SrCa2SnSe4 [P2/m] by ML-DFT-r2SCAN => ε_elec from r2SCAN 6.5
Ag2CuSiS4 [Pc] by ML-DFT-HSE06 => high-frequency dielectric constant ε_∞ 7.3
MgCdTeS [R3m] by ML-r2SCAN and r2SCAN+rVV10 => high-frequency dielectric constant ε_∞ 5.6
BaSr4Be2Si3B2O16 [R3] by ML-DFT-HSE06 => high-frequency dielectric constant ε_∞ 2.8
CuSeO4·H2O [C2/c] by ML-DFT-HSE06 => high-frequency dielectric constant ε_∞ 3.0
TlH3 [Pnnm] by ML-DFT-r2SCAN => ε_elec from r2SCAN 5.1
Dy2SO4Se [Fddd] by ML-DFT-HSE06 => high-frequency dielectric constant ε_∞ 4.2
PrCa3P3 [P63/mmc] by ML-DFT-HSE06 => high-frequency dielectric constant ε_∞ 7.7